Approximate values from a learned model (not calculations).

Ca3CoScO6 [R-3c], at 300 K by ML-r²SCAN+U => lattice thermal conductivity without isotope scattering 8.3 W/mK
Cs6Ba5P18 [P-42m], temperature: 300 by ML-r²SCAN+rVV10 => isotope-pure κph at T = 300 K, averaged over directions (BTE, r2SCAN) 0.41 W/mK